## monoclinic Cs5 N2 P1 Sn1 in C2/c
ML-r2SCAN+rVV10 results
isotropic average of the lattice thermal conductivity tensor at 300 K without isotopic disorder (phonon Boltzmann equation, r2SCAN meta-GGA): 0.48 W/(m K)

## tetragonal Mg23 Pb1 S32 Zn8 in P-42m, temperature: 300
ML-DFT-r2SCAN results
isotropic average of the lattice thermal conductivity tensor at 300 K without isotopic disorder (phonon Boltzmann equation, r2SCAN meta-GGA): 6.4 W/(m K)

## orthorhombic Mn2 O5 Y1 in Pbam, T = 300 K
ML-r2SCAN+U results
isotopically pure lattice thermal conductivity: 12.0 W/(m K)

## ZnGeAsP in P3
ML-r2SCAN+rVV10 results
isotropic average of the lattice thermal conductivity tensor at 300 K without isotopic disorder (phonon Boltzmann equation, r2SCAN meta-GGA): 21.8 W/(m K)

## triclinic Fe1 In2 Se3 Te1 in P1, T = 300 K
ML-r2SCAN+rVV10 results
isotopically pure lattice thermal conductivity: 3.4 W/(m K)

## monoclinic Ag3 Mg1 Ni2 O12 P3 in Cm, T = 300 K
ML-DFT-r2SCAN results
isotopically pure lattice thermal conductivity: 1.43 W/(m K)

## BiCuMgS3 in P21/m
ML-r2SCAN+rVV10 results
isotropic average of the lattice thermal conductivity tensor at 300 K without isotopic disorder (phonon Boltzmann equation, r2SCAN meta-GGA): 1.51 W/(m K)

## monoclinic Bi2 Hg1 O7 Y2 in C2, T = 300 K
ML-DFT-r2SCAN results
isotopically pure lattice thermal conductivity: 2.12 W/(m K)

## monoclinic Cu2 O8 Si3 Y1 in P2_1, T = 300 K
ML-DFT-r2SCAN results
isotopically pure lattice thermal conductivity: 1.54 W/(m K)

## YCuZnSe3 in C2/m, at 300 K
ML-DFT-r2SCAN results
isotopically pure lattice thermal conductivity: 1.53 W/(m K)

## monoclinic Ag1 Mn1 O7 Zr2 in C2, T = 300 K
ML-r2SCAN+U results
isotopically pure lattice thermal conductivity: 1.55 W/(m K)

## trigonal Ba1 O6 Ru1 Sb1 in P312, T = 300 K
ML-DFT-r2SCAN results
isotopically pure lattice thermal conductivity: 6.1 W/(m K)

## orthorhombic Cd3 S1 Se4 Zn2 in Imm2
ML-r2SCAN+rVV10 results
isotropic average of the lattice thermal conductivity tensor at 300 K without isotopic disorder (phonon Boltzmann equation, r2SCAN meta-GGA): 5.1 W/(m K)

## monoclinic Cd2 Ge1 Hg1 Si2 Te12 Zn3 in C2/c, T = 300 K
ML-DFT-r2SCAN results
isotopically pure lattice thermal conductivity: 0.89 W/(m K)

## tetragonal Cu2 Rb2 S4 Ti1 in P4_2/mcm, temperature: 300
ML-DFT-r2SCAN results
isotropic average of the lattice thermal conductivity tensor at 300 K without isotopic disorder (phonon Boltzmann equation, r2SCAN meta-GGA): 1.84 W/(m K)

## orthorhombic Ga2 Ge1 N4 Zn1 in Pmc2_1
ML-DFT-r2SCAN results
isotropic average of the lattice thermal conductivity tensor at 300 K without isotopic disorder (phonon Boltzmann equation, r2SCAN meta-GGA): 100 W/(m K)

## triclinic Al1 Au1 B1 Be1 S5 in P-1
ML-r2SCAN+D4 results
isotropic average of the lattice thermal conductivity tensor at 300 K without isotopic disorder (phonon Boltzmann equation, r2SCAN meta-GGA): 3.22 W/(m K)

## orthorhombic Hg2 S1 Te3 Zn2 in Pmm2
ML-r2SCAN+rVV10 results
isotropic average of the lattice thermal conductivity tensor at 300 K without isotopic disorder (phonon Boltzmann equation, r2SCAN meta-GGA): 0.83 W/(m K)

## monoclinic O33 S7 Sb4 Zn7 Zr1 in Cc, T = 300 K
ML-DFT-r2SCAN results
isotopically pure lattice thermal conductivity: 0.85 W/(m K)

## Pb3GeS4 in Pmn21, at 300 K
ML-r2SCAN+rVV10 results
isotopically pure lattice thermal conductivity: 0.99 W/(m K)

## triclinic Be4 Cd2 In1 Li1 Te8 in P-1
ML-r2SCAN+rVV10 results
isotropic average of the lattice thermal conductivity tensor at 300 K without isotopic disorder (phonon Boltzmann equation, r2SCAN meta-GGA): 4.9 W/(m K)

## triclinic Mg14 Mo1 Ni2 O19 Zn1 in P-1, T = 300 K
ML-r2SCAN+U results
isotopically pure lattice thermal conductivity: 13.7 W/(m K)

## orthorhombic As3 K1 Li2 Sr3 in C222_1, T = 300 K
ML-DFT-r2SCAN results
isotopically pure lattice thermal conductivity: 1.63 W/(m K)

## orthorhombic Cs2 O3 Sn2 in Pnma, T = 300 K
ML-r2SCAN+rVV10 results
isotopically pure lattice thermal conductivity: 1.04 W/(m K)